Crystal & Symmetry & Method & Shear modulus [GPa] \\
\hline
Nb3ScTi2N6 & C2/m & ML-r2SCAN & 179 \\